Estimated by a model fitted to DFT

[ML-estimated r²SCAN+rVV10] I4/mcm CuAl2(110) on Im-3m Cs(111): work of separation = 0.88 J/m²
[ML-estimated r²SCAN+rVV10] Zr5Te6(11-20) (P-3m1)/BaNbO3(110) (Pm-3m): work of separation = 1.39 J/m²
[ML-estimated r²SCAN+rVV10] BiO2(100) (C2/c)/BN(110) (F-43m): work of separation = 0.33 J/m²
[ML-estimated r²SCAN+rVV10] NaH(100) (Fm-3m)/SrWO4(001) (I4_1/a): work of separation = 0.38 J/m²